Machine-learning estimates, not calculations

ML-predicted HSE06 run on ferroelectric orthorhombic HfO2, complex formed by an Al atom occupying a Hf lattice site and a Ba atom occupying a Hf lattice site finished: pair binding energy (neutral defects, positive = bound) = 1.67 eV
ML-predicted HSE06 run on wurtzite AlN, complex formed by a Si atom occupying a N lattice site and Ni in an interstitial position finished: pair binding energy (Si_{N}′ + Ni_{i}• → (Si_{N}-Ni_{i})×, positive = bound) = 1.62 eV
ML-predicted HSE06 run on alpha-quartz GeO2 [P3121], interstitial C next to interstitial Na finished: pair binding energy (C_{i}′ + Na_{i}• → (C_{i}-Na_{i})×, positive = bound) = 1.82 eV
ML-HSE06 run on wurtzite ZnO, complex formed by a Si atom occupying a Zn lattice site and Be in an interstitial position finished: pair binding energy (Si_{Zn}•• + Be_{i}•• + 2 e⁻ → (Si_{Zn}-Be_{i})••, positive = bound) = -0.72 eV
estimated HSE06 run on alpha-quartz SiO2, complex formed by a Be atom occupying a Si lattice site and a Lu atom occupying a Si lattice site finished: pair binding energy (Be_{Si}× + Lu_{Si}′ → (Be_{Si}-Lu_{Si})′, positive = bound) = 2.02 eV
ML-predicted HSE06 run on 3C-SiC [F-43m], complex formed by a Ge atom occupying a Si lattice site and a Zn atom occupying a C lattice site finished: pair binding energy (Fermi level at the conduction band minimum, positive = bound) = -0.09 eV
ML-predicted HSE06 run on bixbyite In2O3 [Ia-3], C on O's site next to interstitial Fe finished: pair binding energy (neutral defects, positive = bound) = 1.06 eV
ML-predicted HSE06 run on zinc-blende AlAs [F-43m], Re on Al's site next to a vacancy of As finished: pair binding energy (neutral defects, positive = bound) = 1.45 eV